Properties predicted by machine learning for real and hypothetical materials:

ML-RPBE run on ScPt2Ge (Cmcm), (010) surface finished: adsorption energy of H by RPBE = -0.2 eV
ML-r2SCAN+rVV10 with HSE06 band edges run on Mo (110)–1L-phosphorene interface (remark: this method failed a lab check) finished: electron barrier = 0.6 eV
ML-r2SCAN+rVV10 with HSE06 band edges run on Fm-3m Pd(110) on R-3 CaSnO3(10-14) (remark: this method failed a lab check) finished: electron barrier = 1.6 eV
ML-r2SCAN+rVV10 run on Zr-terminated CaZrO3 (010) (orthorhombic perovskite type)/Ni (111) interface (remark: this method failed a lab check) finished: work of separation = 1.6 J/m²
ML-r2SCAN+rVV10 with HSE06 band edges run on graphite–1L-MoSSe (Se side down) interface (remark: this method failed a lab check) finished: electron barrier = 0.9 eV
ML-r2SCAN run on Tb2Ni2Zn (Immm) finished: plasma frequency = 4.0 eV
ML-PBEsol run on NaBi2O3 (P-3m1), (01-13) surface finished: work function = 3.4 eV
ML-r2SCAN+rVV10 run on intermetallic Rh7Fe(01-12) surface (#166) finished: work function = 4.9 eV
ML-r2SCAN+rVV10 with HSE06 band edges run on CaO (001) (rock salt type)/CuPd (110) interface finished: electron barrier = 3.0 eV
ML-r2SCAN+rVV10 with HSE06 band edges run on Ba2SnSb4S10 (#135), Sn-on-Sb antisite defect, defect formation energy minimized over growth conditions (remark: further charges may be stable) finished: formation energy with Fermi level in mid gap = 0.3 eV
ML-r2SCAN+rVV10 with HSE06 band edges run on V (110)–1L-SnS2 interface (remark: this method failed a lab check) finished: electron barrier = 1.0 eV
ML-r2SCAN+rVV10 with HSE06 band edges run on cubic InTe (111) on cubic ZnTe (110) (remark: this method failed a lab check) finished: electron barrier = 1.3 eV